Estimates, from a fitted model

% Ba2 Fe4 Mo3 Nd6 O26: ML-estimated melting temperature = 1700 K